{"compound": "C12RbNF10", "space_group": "C2", "method": "ML-r²SCAN+rVV10", "electron band mass [m0]": 4.2}